Machine-learning estimates, not calculations

At the ML-r2SCAN level, S_int with charge -2 in Sc2O3 [Ia-3] (bixbyite) shows a migration barrier of 1.95 eV.
According to ML-predicted r2SCAN, vacancy-mediated fluorine diffusion in W [Im-3m] (bcc, on W's site, paired with a vacancy of W) has a hopping barrier for long-range diffusion of 1.63 eV.
At the ML-HSE06 level, vacancy-mediated C diffusion in HfO2 [P21/c] (monoclinic, on O's site, paired with a vacancy of O, charge -2) shows a rate-limiting migration barrier of 3.28 eV.
At the ML-estimated r2SCAN level, Cu on In moving with a neighbouring V_In with charge -5 in InP (zinc-blende) shows a hopping barrier for long-range diffusion of 1.79 eV.
At the ML-estimated HSE06 level, the 0 state of Al atom at an interstitial site in bulk hexagonal BN shows a migration enthalpy of 0.31 eV.
According to ML-estimated r2SCAN, Fe_i with charge +1 in AlN (wurtzite) has a migration barrier of 1.21 eV.
At the ML-estimated r2SCAN level, mobile interstitial N in charge state +2 in GeO2 (rutile) shows a rate-limiting migration barrier of 1.19 eV.
At the ML-predicted r2SCAN level, S_int with charge -2 in ZnTe (zinc-blende) shows a kinetic barrier to long-range diffusion of 1.21 eV.
According to ML-estimated r2SCAN, diffusing Sr interstitials carrying total charge +2 in C (diamond-cubic) has a rate-limiting migration barrier of 2.7 eV.
At the ML-r2SCAN level, vacancy-mediated Cl_O (V_O partner) carrying total charge +3 in tetragonal ZrO2 shows a kinetic barrier to long-range diffusion of 1.26 eV.
According to ML-estimated r2SCAN, the +2 state of Mg_int in 4H-SiC has an energy barrier for diffusion (excluding formation) of 2.21 eV.
According to ML-estimated r2SCAN, Pd migration by the interstitial mechanism in AlAs [F-43m] (zinc-blende, charge 0) has a diffusion barrier of 0.41 eV.